formula; symmetry; functional; formation energy from the elements [eV per atom]
Ca2NiMnO6; P312, #149; ML-r2SCAN+U; -2.23
Li4MoO5; P-1, #2; ML-r2SCAN+U; -2.27
Co8Ir; I4/mmm; ML-r2SCAN; 0.02
MgSiN2; Cmcm; ML-r2SCAN+rVV10; -1.28
Y2Ce2O7; Fd-3m; ML-r2SCAN; -3.73
Ta4BeZnN8; Cc; ML-r2SCAN; -1.05
AlSbO3; C2/m, #12; ML-r2SCAN; -2.30
Nb3VAl8; Cm, #8; ML-r2SCAN; -0.37
Fe3CoSb8Mo3; Cmcm; ML-r2SCAN; 0.06
MgBe4Ga2Co2Pt; Amm2; ML-r2SCAN; -0.28
ScHfZr3C4Sb; P63mc, #186; ML-r2SCAN; -0.98
Tl2PbPuCl8; P2/m; ML-r2SCAN+rVV10; -1.60
SbSI; Pnma, #62; ML-r2SCAN; -0.36
Cu2TaGe; P4/mmm, #123; ML-r2SCAN; -0.06
Bi2Sb6MoW3; I-4m2; ML-PBEsol; 0.17
Ni2Mn2Ga; C2/c; ML-r2SCAN; -0.28